Estimated by a model fitted to DFT

tetragonal CuAu(001) on hexagonal AlN(101̄0) | ML-r2SCAN+rVV10 (remark: this method failed a lab check: work of separation) | work per unit area to separate the interface into two free surfaces: 2.3 J/m²
tetragonal TaO₂(100) on orthorhombic Ir₃Si₄(100) | ML-r2SCAN+rVV10 | work per unit area to separate the interface into two free surfaces: 1.62 J/m²